# A fitted model's guesses for real and hypothetical materials (not calculations)

* tetragonal Rh₃Pd₇V₆Nb₃Hf [P4/mmm, tetragonal]: ML-DFT (r2SCAN) ħω_p 3.2 eV
* Dy3CuGeSe7 [P63], Co on Cu's site: ML-r2SCAN with HSE06 band edges (remark: further charges may be stable; 4f levels left out) (0/−) CTL above the VBM 2.0 eV
* orthorhombic Mn₃Zn₂O₈ [Pmn2₁, orthorhombic]: ML-DFT (r2SCAN) E_f -1.9 eV atom⁻¹
* cubic AlP (110)/tetragonal ZnAl₂Se₄ (001) stack, coincidence cell 2: ML-r2SCAN+rVV10 with HSE06 band edges E_v(AlP) - E_v(ZnAl₂Se₄) 0.1 eV
* Ba2SrZn2 [P4/mbm]: ML-DFT (r2SCAN) bulk modulus B 18 GPa
* rhombohedral ordered Mg₀.₂Cd₀.₈S [R3m, rhombohedral], gallium atom occupying a magnesium lattice site (Ga_Mg), in the growth that favours it most: ML-r2SCAN+rVV10 with HSE06 band edges (remark: further charges may be stable) midgap formation energy -0.3 eV
* amorphous 34.2In₂O₃-63SiO₂-2.7Al₂O₃ (mol%): ML-r2SCAN+rVV10 (remark: a learned potential made the glass) formation energy relative to the pure elements -2.4 eV atom⁻¹
* HfSe₂ monolayer/Sc (0001) interface: ML-r2SCAN+rVV10 unrelaxed interfacial cleavage energy 2.1 J m⁻²
* cubic ordered GaAs₀.₈₇₅P₀.₁₂₅ [F4̄3m, cubic], one arsenic and one gallium atom with their lattice sites swapped, charge: 0: ML-r2SCAN+rVV10 E_f (close antisite pair) 2.7 eV
* rhombohedral YF₃ [R3̄c, rhombohedral], yttrium self-interstitial (Yᵢ): ML-r2SCAN with HSE06 band edges (remark: further charges may be stable) (+/0) CTL above the VBM 8.1 eV
* Ac3Co3(TeO6)(BO4)2 [P321]: ML-r2SCAN+U and HSE06 low-frequency dielectric constant 14
* CuAu(101) on PbF2(111) (fluorite structure): ML-r2SCAN+rVV10 (remark: this method failed a lab check) work of separation 0.6 J m⁻²